Task: estimate the ML-r2SCAN+U result for NpCsI₆ (R3̄m, No. 166).
Answer: predicted min. direct gap 0.46 eV

Task: estimate the ML-hybrid DFT (HSE06) result for TlPbRhF6 (P-31c).
Answer: predicted min. direct gap 3.98 eV

Q: What does ML-r2SCAN+U give for LaNiInOsO6 (I4mm)?
A: The predicted min. direct gap is 0.66 eV.

Q: What does ML-hybrid DFT (HSE06) give for Pb10H18Br2O6 (P21)?
A: The predicted min. direct gap is 3.21 eV.

Q: What does ML-r2SCAN+rVV10 give for Be₅Te₄S (P3m1, No. 156)?
A: The predicted min. direct gap is 2.22 eV.

Q: What does ML-hybrid DFT (HSE06) give for Al₅La₃SiO₁₄ (P3, No. 143)?
A: The predicted min. direct gap is 6.33 eV.

Q: What does ML-hybrid DFT (HSE06) give for La₃As₂O₇F (P4₂/mnm, No. 136)?
A: The predicted min. direct gap is 4.31 eV.

Task: estimate the ML-hybrid DFT (HSE06) result for Mg4AlZn2InTe9 (P-1).
Answer: predicted min. direct gap 2.20 eV

Q: What does ML-r2SCAN+rVV10 give for C18F28Br2O2 (P-1)?
A: The predicted min. direct gap is 3.60 eV.

Task: estimate the ML-r2SCAN+rVV10 result for Rb2HfSeS2 (Cmcm).
Answer: predicted min. direct gap 2.09 eV

Task: estimate the ML-hybrid DFT (HSE06) result for C₅H₅CdIN₆O (P2₁/c, No. 14).
Answer: predicted min. direct gap 3.43 eV

Task: estimate the ML-DFT (r2SCAN) result for Ga₅Zn₄Na₂Sb₃O₂₀ (C2, No. 5).
Answer: predicted min. direct gap 2.31 eV

Task: estimate the ML-hybrid DFT (HSE06) result for V₃CrScAg₃O₁₂ (Ia3̄, No. 206).
Answer: predicted min. direct gap 3.00 eV

Task: estimate the ML-DFT (r2SCAN) result for Nd₄N₂Se₃ (C2/m, No. 12) (remark: 4f levels left out).
Answer: predicted min. direct gap 1.52 eV

Q: What does ML-DFT (r2SCAN) give for NiBi₂CaTe₅ (Cm, No. 8)?
A: The predicted min. direct gap is 0.55 eV.

Q: What does ML-DFT (r2SCAN) give for Ca10(PO4)6S (P-3)?
A: The predicted min. direct gap is 4.34 eV.

Q: What does ML-hybrid DFT (HSE06) give for FeCaBaS₃ (Pnma, No. 62)?
A: The predicted min. direct gap is 2.07 eV.

Task: estimate the ML-hybrid DFT (HSE06) result for InZn₂AgS₄ (Cm, No. 8).
Answer: predicted min. direct gap 1.57 eV

Q: What does ML-r2SCAN+rVV10 give for Os₂Hf₃Ti₃O₁₆ (Pmm2, No. 25)?
A: The predicted min. direct gap is 0.50 eV.

Task: estimate the ML-r2SCAN+rVV10 result for C₂₄H₂₆N₂O₂Ge₂ (P1̄, No. 2).
Answer: predicted min. direct gap 3.21 eV

Q: What does ML-r2SCAN+rVV10 give for Bi3Y5S12 (Ia-3d)?
A: The predicted min. direct gap is 1.85 eV.

Q: What does ML-hybrid DFT (HSE06) give for Ni₂Ge₃O₈ (C2/m, No. 12)?
A: The predicted min. direct gap is 4.40 eV.

Q: What does ML-r2SCAN+rVV10 give for Cu2CdSiTeSe3 (Cm)?
A: The predicted min. direct gap is 0.70 eV.

Q: What does ML-DFT (r2SCAN) give for ScEr₃B₁₂O₂₄ (P6₃/m, No. 176) (remark: 4f levels left out)?
A: The predicted min. direct gap is 5.55 eV.